# Output of a DFT surrogate

With ML-r2SCAN+rVV10 shifted to the HSE06 gap, we obtain for lithium tetrabromopalladate [Cmce] an efficiency of an ideal solar cell 0.5 μm thick by direct absorption of 7.1 %.